| crystal | space group | theory | result |
|---|---|---|---|
| La<sub>6</sub>FeSn<sub>2</sub> | P-6m2 | ML-DFT-r2SCAN | plasma frequency 1.82 eV |
| Lu<sub>6</sub>Pd<sub>16</sub>In<sub>7</sub> | Fm-3m | ML-DFT-r2SCAN | estimated band gap 0.00 eV |